Estimates, from a fitted model

For each compound: ML-estimated band gap [electronvolts]; ML-estimated Young's modulus [GPa]; ML-estimated zero-frequency dielectric constant
Cs2EuSnTe4, 1.3 20 9.6
K6Ba2O5, 3.3 40 12.6
Ag5H7(Se2O9)2, 3.4 27 7.7
ScAlSr2S5, 3.1 77 13.2
Sn0.8Ge0.2Se, 0.9 41 33.0
Cu8GeO6, 1.9 53 8.9
Zn0.94In0.06O, 3.2 120 8.8
Sr3TaP3O, 1.6 70 14.1
BaCuTe0.2Se0.8F, 2.7 67 12.0
In0.72Sn0.28Te (space group Fm-3m), 0.37 44 39.6
MnBiSe2Br, 1.3 42 28.2
Dy2Se3, 1.8 80 18.2
RbBi3Te5, 0.17 39 81
Pr1.3La0.7Te4O11, 3.8 73 18.6
V2H4PtI6O24, 2.1 47 13.4
S0.23Se0.77, 1.9 25 9.5